1. monoclinic Bi₂BaO₄ (space group C2/m, #12), Sr_Ba: ML-r2SCAN+rVV10 with HSE06 band edges (remark: further charges may be stable) (+/0) level relative to the valence band maximum 0.46 eV
2. hexagonal SnZr₄C₃ (space group P6₃/mmc, #194): ML-DFT-PBEsol shear modulus 123 GPa